Pd₂TiCo₄InSb₂ (P3m1) | ML-r²SCAN | modulus of elasticity in shear 53 GPa
Sr₂Au₄NbAl₃ (Cmmm) | ML-r²SCAN | modulus of elasticity in shear 31 GPa
YPdSi₂Ca (P-1) | ML-r²SCAN | modulus of elasticity in shear 52 GPa
Mg₆PtAu₅ (Immm) | ML-r²SCAN | modulus of elasticity in shear 33 GPa
η′-Cu₆Sn₅ | ML-r²SCAN | modulus of elasticity in shear 42 GPa
Hf2Fe2Sn2C (C2/m) | ML-r²SCAN | modulus of elasticity in shear 53 GPa
Ta4NbC4Sb (I4/m) | ML-r²SCAN | modulus of elasticity in shear 134 GPa
NiNd₄O₇ (F-43m) | ML-r2SCAN+U | modulus of elasticity in shear 40 GPa
Ba₇Bi₈O₂₄ (I-4) | ML-r²SCAN | modulus of elasticity in shear 59 GPa
SrSi₂ (P4₃32) | ML-r2SCAN+rVV10 | modulus of elasticity in shear 37 GPa
KGa₇P₇H₃I₃Br₇ (R3) | ML-r2SCAN+rVV10 | modulus of elasticity in shear 11 GPa
LiAu₄Sn₇ (P-43m) | ML-r²SCAN | modulus of elasticity in shear 14 GPa
Pd₄CoGa (C2/m) | ML-r²SCAN | modulus of elasticity in shear 48 GPa
FeRhO₂(SO₄) (P1) | ML-r2SCAN+U | modulus of elasticity in shear 49 GPa
TlFeTc2Ni3O16 (P-1) | ML-r2SCAN+U | modulus of elasticity in shear 24 GPa
Zn3BN3 (P-6) | ML-r²SCAN | modulus of elasticity in shear 47 GPa
Dy₅Bi₃ (Pnma) | ML-r2SCAN+rVV10 | modulus of elasticity in shear 33 GPa
Sr₂CoMoO₆ (C2/m) | ML-r2SCAN+U | modulus of elasticity in shear 54 GPa
ZnIn₂Te₂S₂ (P1) | ML-r2SCAN+rVV10 | modulus of elasticity in shear 19 GPa
CaSnO3 (Imma) | ML-r²SCAN | modulus of elasticity in shear 83 GPa
Rb₈PdI₆ (P4/mmm) | ML-r2SCAN+rVV10 | modulus of elasticity in shear 6 GPa
Pt3Ag7 (C2/m) | ML-r²SCAN | modulus of elasticity in shear 43 GPa
Mo3O4 (R-3) | ML-r²SCAN | modulus of elasticity in shear 49 GPa
KPaOS2 (P4/mmm) | ML-r²SCAN | modulus of elasticity in shear 38 GPa
ordered BeTe₀.₂₅S₀.₇₅ (Pmn2₁) | ML-r2SCAN+rVV10 | modulus of elasticity in shear 60 GPa
Sr2Ga4Sn2BiAs4 (Cm) | ML-r2SCAN+rVV10 | modulus of elasticity in shear 26 GPa
LaY₄Mg₃Zn₃Cu (P3m1) | ML-r²SCAN | modulus of elasticity in shear 28 GPa
SrIrO₄ (Pbcn) | ML-r²SCAN | modulus of elasticity in shear 30 GPa
SmPO₄ (P6₄22) | ML-r²SCAN | modulus of elasticity in shear 52 GPa
LiLaO₂ (Pnma) | ML-r2SCAN+rVV10 | modulus of elasticity in shear 52 GPa
Ga₃S₄ (Fd-3m) | ML-r²SCAN | modulus of elasticity in shear 22 GPa
CuAl₃O₅ (P-3m1) | ML-r²SCAN | modulus of elasticity in shear 99 GPa